Surrogate-model predictions (not simulated directly)

When H_i in monoclinic ordered CuSiAsSe0.25S0.75 (Pm, No. 6) is calculated with an ML model of the study of a defect (r²SCAN, against HSE06's band edges) (remark: further charges may be stable), the formation energy of the defect with the Fermi level at mid-gap, under growth conditions that favour it is 1.52 eV.